B2 ErMg(110)/cubic Si(110), coincidence cell 3 was studied in ML-r2SCAN+rVV10 (remark: this method failed a lab check), where its interface separation energy equals 3.02 J/m².
F-43m AlAs(110) on P-3m1 CaMg2Sb2(0001) was studied in ML-r2SCAN+rVV10 (remark: this method failed a lab check), where its interface separation energy equals 0.70 J/m².